Surrogate-model predictions

surrogate hybrid DFT (HSE06) gives the Na interstitial paired with a Nb atom occupying a Hf lattice site in baddeleyite-type HfO$_{2}$ (remark: shallow levels aren't counted) a transition level above valence band (0/-1) of 5.64 eV.

surrogate hybrid DFT (HSE06) predicts that a Si atom occupying a Ga lattice site paired with a Ca atom occupying a Ga lattice site in beta-Ga$_{2}$O$_{3}$ (remark: shallow levels aren't counted) has a transition level above valence band (+1/0) of 0.53 eV.

ML-hybrid DFT (HSE06) gives a Hf atom occupying a Ga lattice site paired with a Cl atom occupying a N lattice site in wurtzite GaN (P6$_{3}$mc, no. 186) (remark: shallow levels aren't counted) a transition level above valence band (+3/+1) of 2.39 eV.

ML-predicted hybrid DFT (HSE06) gives a Ge atom occupying an Al lattice site paired with a Cl atom occupying an O lattice site in corundum (Al$_{2}$O$_{3}$) (remark: shallow levels aren't counted) a transition level above valence band (+2/0) of 4.91 eV.